Surrogate-model predictions for possibly hypothetical materials:

ML-r2SCAN run on tetragonal Sn4Ag (No. 125) finished: predicted band-gap energy = 0.00 eV
ML-PBEsol run on trigonal AlRhNi (No. 164) finished: K_0 = 210 GPa
ML-r2SCAN, quasi-harmonic to first order run on triclinic TiCaS3 (No. 1) finished: α_V/3 at 300 K (r2SCAN) = 15.1 ppm/K
ML-HSEsol run on triclinic PaAlBr8 (No. 1) finished: predicted band-gap energy = 3.23 eV
ML-r2SCAN run on monoclinic Cd5Cu12PbGe6Se24 (No. 5) finished: ΔH_f = -0.38 eV atom⁻¹
ML-r2SCAN with hybrid band edges run on amorphous Dy0.6Hf0.4O1.46N0.16 on 4H-SiC (remark: a learned potential made the glass; this method failed a lab check; 4f levels left out) finished: conduction band offset (CBO, the insulator relative to the semiconductor) = 0.26 eV
ML-r2SCAN run on Ti2IrAu (P4/mmm) finished: ω_p = 4.71 eV
ML-HSE06 run on monoclinic AgLaCaTe3 (No. 11), Ca-site vanadium (remark: further charges may be stable) finished: E(0/+) - E_VBM = 0.08 eV
ML-r2SCAN+rVV10 with HSE06 band edges run on RbGeI3(110)/Ca2Ta2O7(110) heterojunction finished: VBM of the film relative to the substrate = 2.10 eV
ML-HSE06 run on Ba2GaO3 (P-1), (100) surface, from the bulk band edges finished: ionization energy = 2.98 eV
ML-r2SCAN with HSE06's shift run on silicon calcium lanthanum oxynitride glass (Si0.77Ca0.13La0.1O1.067N0.502) (remark: a learned potential made the glass; this method failed a lab check) finished: predicted Tauc band gap = 5.25 eV
ML-HSE06 with spin–orbit coupling run on CdMgTe (Cd content 75%)/InAs heterojunction (substrate: CdTe(001)) (remark: this method failed a lab check) finished: VBM of the first layer relative to the second layer = -0.50 eV